Estimated by a model fitted to DFT

1. 3C-SiC [F-43m, no. 216], nearest-neighbor P_Si–Cl_C pair: ML-HSE06 (remark: shallow levels aren't counted) donor ionization energy (+/0) 0.09 eV
2. monoclinic HfO2 [P21/c], In on Hf's site next to interstitial O: surrogate HSE06 (remark: shallow levels aren't counted) donor ionization energy (+/0) 4.44 eV